At the ML-HSE06 with spin-orbit coupling where it matters, averaged at 300 K, over all directions level, AgKSe4Si in I-4 shows a HSE06 mean hole effective mass m_h* of 1.6 m₀. At the ML-r²SCAN level, a (31-1)-oriented Ca3F16Sn2Y2 surface in C2 shows a surface formation energy of 0.5 J/m2. At the ML-r2SCAN+rVV10 level, the Y (10-10)/1L-SnSe2 contact shows an unrelaxed work of separation W_sep of 7.5 J/m2. According to ML-r2SCAN+U, manganese(III) phosphate (MnPO4) in P-1 has a compression modulus of 91 GPa.